Machine-learning estimates, not calculations

Q: What does estimated DFT-HSE06 give for O interstitial migration in diamond-cubic carbon (charge state -2)?
A: The migration barrier is 3.19 eV.